ScSeF (space group #129), (001) slab | ML-r2SCAN meta-GGA | ionization energy 6.55 eV
Ba3Te2S (space group #164), (10-12) slab | ML-r²SCAN+rVV10 | ionization energy 4.39 eV
La2WO6 (space group #9), (021) slab | ML-r2SCAN meta-GGA | ionization energy 6.22 eV
Cs2NbO4 (space group #62), (010) slab | ML-r2SCAN meta-GGA | ionization energy 5.66 eV
Ag4SnTe4 (space group #114), (110) slab | ML-r2SCAN meta-GGA | ionization energy 5.22 eV
La15LuSi24O72 (space group #1), (001) slab | ML-r²SCAN+U | ionization energy 6.53 eV
Y2ScVO6 (space group #146), (0001) slab | ML-r²SCAN+U | ionization energy 3.50 eV
Ag2MoS4 (space group #62), (001) slab | ML-r²SCAN+rVV10 | ionization energy 5.94 eV
MnAlBO5 (space group #58), (010) slab | ML-r²SCAN+U | ionization energy 7.97 eV
Tl2Rh2NpS6 (space group #12), (001) slab | ML-r²SCAN+rVV10 | ionization energy 4.09 eV
Rb8Ag8Bi7GaCl40 (space group P-1), (110) surface | ML-r2SCAN meta-GGA | ionization energy 6.35 eV
HfZr2SnO8 (space group #3), (100) slab | ML-r2SCAN meta-GGA | ionization energy 7.31 eV
ZnNi2F6 (space group #162), (10-11) slab | ML-r2SCAN meta-GGA | ionization energy 7.50 eV
KCO (space group I4/mmm), (211) surface | ML-r2SCAN meta-GGA | ionization energy 3.19 eV
CaMg2As2 (space group #164), (10-11) slab | ML-r2SCAN meta-GGA | ionization energy 3.99 eV
La(CN2)Cl (space group #11), (001) slab | ML-r2SCAN meta-GGA | ionization energy 6.79 eV
Si3H17C10Se3 (space group #14), (100) slab | ML-r²SCAN+rVV10 | ionization energy 4.46 eV
SrHfSnS5 (space group #74), (301) slab | ML-r2SCAN meta-GGA | ionization energy 6.00 eV
KRhO2 (space group #15), (010) slab | ML-r²SCAN+rVV10 | ionization energy 1.65 eV
Tl3Ga5O12 (space group #4), (10-1) slab | ML-r2SCAN meta-GGA | ionization energy 6.80 eV
KS2 (space group #140), (001) slab | ML-r2SCAN meta-GGA | ionization energy 4.04 eV
Ba2GeO3 (space group #198), (210) slab | ML-r2SCAN meta-GGA | ionization energy 3.21 eV
As2TeSe2 (space group #14), (111) slab | ML-r²SCAN+rVV10 | ionization energy 5.34 eV
NiTiO3 (space group R-3), (0001) surface | ML-r²SCAN+rVV10 | ionization energy 5.55 eV